Surrogate-model predictions

2H-WSe2, Ca_W-Fe_i / estimated HSE06 / binding energy E_b for neutral pair from neutral constituents (positive if bound): 2.71 eV